These calculated values have been blurred a little, so none is exact

bulk 2H-MoS2, +3 state of diffusing La interstitials by approximate r2SCAN (remark: r2SCAN's barrier changed by -0.38 eV from the smaller supercell to the larger, so it may not be converged in the cell's size) => diffusion barrier (within the (0 0 1) plane) 1.57 eV
Y2O3 (space group Ia-3), interstitial nitrogen diffusion, bixbyite, charge -3 by approximate r2SCAN (remark: In r2SCAN a form with the displaced host atom further from the guest, or the host further rearranged, lies up to 0.3 eV below the lowest compact form) => migration enthalpy (in all three dimensions) 2.39 eV
BN (space group F-43m), Ca_B–V_B complex, q = -4, zinc-blende by approximate r2SCAN => hopping barrier for long-range diffusion (in all three dimensions) 3.95 eV
zinc-blende ZnSe, N_int, q = +1, unpaired electrons: 2 by approximate r2SCAN (remark: If the spin changes on the way, to 0 unpaired electrons, the barrier in r2SCAN could be as low as 0.99 eV; If the spin changes on the way, to 0 unpaired electrons, the barrier in HSE06 could be as low as 1.06 eV; In r2SCAN, in the smaller cell, this record's own spin lies at only 0.99 eV at the highest saddle of the path with 0 unpaired electrons) => migration enthalpy (in all three dimensions) 1.73 eV
Sc2O3, B_Sc + V_Sc complex in charge state -3, bixbyite by approximate r2SCAN => diffusion barrier (in all three dimensions) 2.65 eV
C, Ge_i carrying total charge +2, diamond-cubic by approximate HSE06 => hopping barrier for long-range diffusion (in all three dimensions) 4.5 eV